## triclinic TaLi4KO5 (P-1), Ta_Li
ML-HSE06 results
remark: further charges may be stable
transition level above valence band (+1/0): 4.56 eV

## orthorhombic AuMgRbS2 (Cmme), Sn_i
ML-DD-RSH-CAM results
remark: further charges may be stable
transition level above valence band (+1/0): 1.93 eV

## ZnAlSbSe (R3m), Ti on Al's site
ML-HSE06 results
remark: further charges may be stable
transition level above valence band (+1/0): 0.25 eV

## tetragonal lithium calcium germanate (Li2CaGeO4) (I-42m), Co_Li
ML-HSE06 results
remark: further charges may be stable
transition level above valence band (+1/0): 4.24 eV

## triclinic TiScAsSe3S3 (P-1), Se_i
ML-HSE06 results
remark: further charges may be stable
transition level above valence band (+1/0): 0.51 eV

## cubic AuAg3Se2 (I4132), Ba_Ag
ML-DD-RSH-CAM results
remark: further charges may be stable
transition level above valence band (+1/0): 0.96 eV

## rhombohedral Al2EuAs2O7 (R32), V_O
ML-HSE06 results
remark: further charges may be stable
transition level above valence band (+1/0): 0.81 eV

## triclinic Al2Si4O11 (P-1), Al_i
ML-HSE06 results
remark: further charges may be stable
transition level above valence band (+1/0): 5.04 eV